Within ML-r²SCAN, Ti15Mn6Cr2Sn4 (P4/nmm) is found to have a bulk modulus of 102 GPa.
Within ML-r²SCAN, YCoIn3 (Pnma) is found to have a bulk modulus of 75 GPa.